# Predictions of a model fitted to DFT for materials that may not exist (not first-principles results)

ML-r2SCAN+U gives La9Nd3Cr4F24 (P-1) (remark: without LO-TO splitting) a highest optical phonon frequency at Γ of 418 cm⁻¹. ML-DFT (r2SCAN) gives Fe2Co3Ge (P-3m1) (remark: without LO-TO splitting) a highest optical phonon frequency at Γ of 291 cm⁻¹.